CsBr (Pm-3m) was studied in ML-r2SCAN+rVV10 shifted to the HSE06 gap, where its static index of refraction (electronic only) equals 1.75.

triclinic MnGaAlTe3Se (P1) was studied in ML-r2SCAN+rVV10 shifted to the HSE06 gap, where its static index of refraction (electronic only) equals 2.68.